At the ML-r²SCAN level, the V–Fe exchange defect in V4CrFe (P4/mmm, no. 123) (charge: 0) shows an energy to exchange two nearby atoms of 0.09 eV. At the ML-r²SCAN level, the Ge–Pd exchange defect in La3Pd4Ge4 (Immm, no. 71) (charge: 0) shows an energy to exchange two nearby atoms of 0.61 eV. According to ML-r²SCAN, the Ni–Si exchange defect in HfNi6Si4 (P-6m2, no. 187) (charge: 0) has an energy to exchange two nearby atoms of 1.88 eV. At the ML-r²SCAN level, the Ag–Ga exchange defect in AgGaO2 (I-42d, no. 122) (charge: 0) shows an energy to exchange two nearby atoms of 2.53 eV.